Estimated by a model fitted to DFT

1. HfO2 [Pca21], Ta_Hf substitutional defect and the C interstitial side by side: surrogate HSE06 association energy for Ta_Hf(-3) + C_i(-2) → Ta_Hf–C_i(-5) 0.29 eV
2. α-Al2O3, complex of Cd on the Al site and La replacing an Al atom: estimated HSE06 binding energy (positive if they attract) (Cd_Al(0) + La_Al(0) → Cd_Al–La_Al(0)) 0.62 eV
3. monoclinic ZrO2 [P21/c], one Ni atom in an interstitial position in the first coordination shell of Be occupying one Zr site: ML-predicted HSE06 binding energy (positive if they attract) (Be_Zr(-2) + Ni_i(+2) → Be_Zr–Ni_i(0)) 2.38 eV
4. hexagonal GaN, I_N-Be_i complex: ML-HSE06 binding energy (positive if they attract) (I_N(+2) + Be_i(+2) → I_N–Be_i(+4)) -1.56 eV